orthorhombic AgCd₂GaTe₄ (space group Pmn2₁) by ML-r²SCAN+rVV10 (remark: without LO-TO splitting) → top zone-centre optical mode 200 1/cm
trigonal La₃Eu₁₃O₂₄ (space group P3m1) by ML-r2SCAN (remark: without LO-TO splitting) → top zone-centre optical mode 577 1/cm
monoclinic AgAlCuMoO₆ (space group P2₁) by ML-r2SCAN (remark: without LO-TO splitting) → top zone-centre optical mode 865 1/cm
monoclinic AgAl₂O₄ (space group P2/m) by ML-r²SCANh (remark: without LO-TO splitting) → top zone-centre optical mode 772 1/cm
monoclinic CuVO₂ (space group C2/m) by ML-r²SCAN+U (remark: without LO-TO splitting) → top zone-centre optical mode 689 1/cm
monoclinic Na₂Co(NO₃)₄ (space group P2₁/m) by ML-r²SCAN+U (remark: without LO-TO splitting) → top zone-centre optical mode 1509 1/cm
monoclinic BaBiScHfSe₆ (space group Pc) by ML-HSEsol (remark: without LO-TO splitting) → top zone-centre optical mode 264 1/cm
monoclinic Rb₂TiCl₄F₂ (space group C2/m) by ML-r²SCANh (remark: without LO-TO splitting) → top zone-centre optical mode 597 1/cm
orthorhombic IrPSe (space group Pca2₁) by ML-r²SCAN+rVV10 (remark: without LO-TO splitting) → top zone-centre optical mode 428 1/cm
monoclinic Zr₃ZnPb₂O₉ (space group P2₁/c) by ML-r²SCANh (remark: without LO-TO splitting) → top zone-centre optical mode 758 1/cm
BaZnCdAs12 (space group P422) by ML-r2SCAN (remark: without LO-TO splitting) → top zone-centre optical mode 269 1/cm
monoclinic ordered ZnZr₀.₅Ti₀.₅N₂ (space group Pc) by ML-r2SCAN (remark: without LO-TO splitting) → top zone-centre optical mode 754 1/cm
monoclinic GdSc₃O₆ (space group Pc) by ML-r2SCAN (remark: without LO-TO splitting) → top zone-centre optical mode 674 1/cm
monoclinic KPuO(AsO₄) (space group C2/c) by ML-r²SCAN+U (remark: without LO-TO splitting) → top zone-centre optical mode 862 1/cm
rhombohedral SrZn(SO₄)₂ (space group R3̄) by ML-r2SCAN (remark: without LO-TO splitting) → top zone-centre optical mode 1184 1/cm
Pb7Sb2F20 (space group P-1) by ML-r²SCAN+rVV10 (remark: without LO-TO splitting) → top zone-centre optical mode 530 1/cm
NaBaAgSiO4 (space group P213) by ML-r2SCAN (remark: without LO-TO splitting) → top zone-centre optical mode 941 1/cm
orthorhombic NdGdZrO₅ (space group Cmcm) by ML-r2SCAN (remark: without LO-TO splitting) → top zone-centre optical mode 724 1/cm
rhombohedral CaPaBi₂ (space group R3̄m) by ML-r²SCANh (remark: without LO-TO splitting) → top zone-centre optical mode 167 1/cm
tetragonal Nd₄Si₂O₇Te₂S (space group I4₁/amd) by ML-r2SCAN (remark: without LO-TO splitting) → top zone-centre optical mode 971 1/cm
rhombohedral W₆Co₇ (space group R3̄m) by ML-r2SCAN (remark: without LO-TO splitting) → top zone-centre optical mode 350 1/cm
rhombohedral Sr₃Y(BO₃)₃ (space group R3̄) by ML-r2SCAN (remark: without LO-TO splitting) → top zone-centre optical mode 1321 1/cm
orthorhombic NaCoTe₂ (space group Pna2₁) by ML-r2SCAN (remark: without LO-TO splitting) → top zone-centre optical mode 232 1/cm
AgSn8W7O32 (space group P1) by ML-r²SCAN0 (remark: without LO-TO splitting) → top zone-centre optical mode 953 1/cm